Surrogate-model predictions

- baddeleyite-type hafnium oxide, defect pair of an interstitial Cu atom and an interstitial Cu atom: surrogate HSE06 hybrid DFT (remark: shallow levels aren't counted) ε(2+/0) − Ev 4.41 eV